Surrogate-model predictions

ML-predicted r2SCAN+rVV10 run on film of ZnP2 (001) (P43212) on MgCN2 (01-12) (R-3m) finished: ideal work of separation (W_sep) = 0.75 J m-2
ML-predicted r2SCAN+rVV10 run on film of ZrSi2 (001) (Cmcm) on Y2BiO2 (101) (I4/mmm) finished: ideal work of separation (W_sep) = 1.33 J m-2
ML-predicted r2SCAN+rVV10 run on I41/amd Sn(100) on P-3m1 Nd2O3(0001) (remark: this method failed a lab check: work of separation) finished: ideal work of separation (W_sep) = 0.64 J m-2
ML-predicted r2SCAN+rVV10 run on film of Zr (10-11) (P63/mmc) on SrF2 (110) (Fm-3m) (remark: this method failed a lab check: work of separation) finished: ideal work of separation (W_sep) = 0.93 J m-2
ML-predicted r2SCAN+rVV10 run on Nb (110)/MoSi-terminated A15-type Mo3Si (001) interface (remark: this method has passed no lab check, and failed one on pairs that react) finished: separation work = 4.51 J m-2
ML-predicted r2SCAN+rVV10 run on Sc (0001)/rock salt-type VC (110) interface (remark: this method has passed no lab check, and failed one on pairs that react) finished: separation work = 5.29 J m-2
ML-predicted r2SCAN+rVV10 run on film of Fe3C (110) (Pnma) on Ag (100) (Fm-3m) finished: ideal work of separation (W_sep) = 2.33 J m-2
ML-predicted r2SCAN+rVV10 run on film of HgF2 (111) (Fm-3m) on ZrCl2 (0001) (R3m) finished: ideal work of separation (W_sep) = 0.46 J m-2
ML-predicted r2SCAN+rVV10 run on film of LaRhO3 (001) (Pnma) on Ho2O2Se (01-11) (P-3m1) finished: ideal work of separation (W_sep) = 1.38 J m-2
ML-predicted r2SCAN+rVV10 run on film of LaSb (100) (Fm-3m) on Ag (110) (Fm-3m) finished: ideal work of separation (W_sep) = 1.25 J m-2
ML-predicted r2SCAN+rVV10 run on film of FePt (001) (P4/mmm) on IrSi (011) (Pnma) finished: ideal work of separation (W_sep) = 3.7 J m-2
ML-predicted r2SCAN+rVV10 run on Pt (111)/C49-type ZrSi2 (001) interface (remark: this method has passed no lab check, and failed one on pairs that react) finished: separation work = 4.59 J m-2
ML-predicted r2SCAN+rVV10 run on Fm-3m Rh(100) on P42/mnm SnO2(100) (remark: this method failed a lab check: work of separation) finished: ideal work of separation (W_sep) = 2.05 J m-2
ML-predicted r2SCAN+rVV10 run on RuAl (110)/B-terminated aluminium diboride-type YB2 (0001) interface (remark: this method has passed no lab check, and failed one on pairs that react) finished: separation work = 5.54 J m-2
ML-predicted r2SCAN+rVV10 run on Cu3Au(111) on ThO2(111) (fluorite structure) (remark: this method failed a lab check: a work of adhesion's change between two substrates) finished: separation work = 0.87 J m-2
ML-predicted r2SCAN+rVV10 run on film of YbPd (111) (Pm-3m) on CoPt (001) (P4/mmm) finished: ideal work of separation (W_sep) = 3.17 J m-2